Estimates for ideal, clean interfaces

estimated r2SCAN+rVV10 gives TaN(10-11) (P-62m)/hexagonal LaGa2(0001) an interface separation energy of 2.45 J m⁻².
estimated r2SCAN+rVV10 predicts that VSi-terminated V3Si(001) (A15 structure) covered by Mo(110) (remark: this method has passed no lab check, and failed one on pairs that react) has a work of interfacial separation per unit area of 5.11 J m⁻².
estimated r2SCAN+rVV10 gives 1:2 ordered perovskite Ba3MgNb2O9(01-11)/tetragonal AlInAs2(100) [zincblende (110)] an interface separation energy of 0.94 J m⁻².
estimated r2SCAN+rVV10 gives P-31m Ta2N(10-10) on P63/mmc Ti2AlN(0001) an interface separation energy of 4.5 J m⁻².
estimated r2SCAN+rVV10 predicts that Cmcm SrSn(010) on P63/mmc PtSn(10-11) has an interface separation energy of 1.73 J m⁻².
estimated r2SCAN+rVV10 gives Heusler Co2MnGe(110)/cubic ScPd3(111) an interface separation energy of 3.56 J m⁻².
estimated r2SCAN+rVV10 gives orthorhombic Ir2Si(001)/ilmenite-type CaSnO3(10-14) (remark: this method failed a lab check: work of separation) an interface separation energy of 1.92 J m⁻².
estimated r2SCAN+rVV10 predicts that Cmcm CaAg(001) on Pm-3m NiAl(110) has an interface separation energy of 1.97 J m⁻².
estimated r2SCAN+rVV10 predicts that Pd(001) on ZrO2(111) (baddeleyite structure) (remark: this method failed a lab check: a work of adhesion's change between two substrates) has a work of interfacial separation per unit area of 1.27 J m⁻².
estimated r2SCAN+rVV10 predicts that Pnma MoGe2(001) on P21/c ZrO2(11-1) (remark: this method failed a lab check: work of separation) has an interface separation energy of 1.55 J m⁻².
estimated r2SCAN+rVV10 predicts that cubic TiN(100)/trigonal MgI2(0001) (remark: this method failed a lab check: work of separation) has an interface separation energy of 0.35 J m⁻².
estimated r2SCAN+rVV10 gives hcp Os(0001)/anti-ThCr2Si2-type Gd2BiO2(101) an interface separation energy of 2.17 J m⁻².
estimated r2SCAN+rVV10 predicts that hexagonal CdS(11-20)/cubic Tl2PtCl6(100) has an interface separation energy of 0.3 J m⁻².
estimated r2SCAN+rVV10 predicts that I-4 Zr3Te(101) on P21/c Co2Al9(101) has an interface separation energy of 2.79 J m⁻².
estimated r2SCAN+rVV10 predicts that cubic FeRh(110)/tetragonal CdGeAs2(101) (remark: this method failed a lab check: work of separation) has an interface separation energy of 1.68 J m⁻².
estimated r2SCAN+rVV10 predicts that P42/mnm IrO2(101) on Imm2 Cu2GeTe3(121) has an interface separation energy of 1.32 J m⁻².